Rough figures, taken from calculations and perturbed at random.

Estimated transition level (2-/4-) below Ec for a defect pair of Si-site P and Si-site B (P_Si–B_Si) in β-Si3N4 (P63/m) (remark: some electrons of B_Si–P_Si(-4) may be the host's own; B_Si–P_Si(-4) may not be converged) (approximate HSE06 hybrid DFT): about 0.17 eV.
With the approximate HSE06 hybrid DFT functional, the transition level (-/3-) below Ec for a defect pair of a vacant Y site and Y-site Al (Va_Y–Al_Y) in cubic Y2O3 (Ia-3) (remark: the host may rearrange around Al_Y–v_Y(-1)) works out to about 3.5 eV.
Modelling O-site C (C_O) in sapphire (Al2O3) with approximate HSE06 hybrid DFT, one finds that the acceptor level (0/-) below Ec is 4.11 eV.
For the transition level (4+/3+) below Ec for O-site C (C_O) in α-Al2O3 (remark: C_O(+4) may not be converged), the approximate HSE06 hybrid DFT value is 6.75 eV.
For a defect pair of a H interstitial defect and Zn-site Ag (H_i–Ag_Zn) in zinc-blende ZnS, the transition level (0/2-) below Ec at the approximate HSE06 hybrid DFT level of theory is about 0.14 eV.
Going by approximate HSE06 hybrid DFT, the triple acceptor level (2-/3-) below Ec for a zinc divacancy (Va_Zn–Va_Zn) in zinc-blende ZnS (F-43m) (remark: v_Zn–v_Zn can rearrange into a lower defect) should be about 1.11 eV.
The value we adopt for the approximate HSE06 hybrid DFT transition level (+/-) below Ec of a defect pair of Si-site P and Si-site C (P_Si–C_Si) in α-quartz SiO2 (P3221) (remark: the host may rearrange around C_Si–P_Si(-1)) is 2.4 eV.
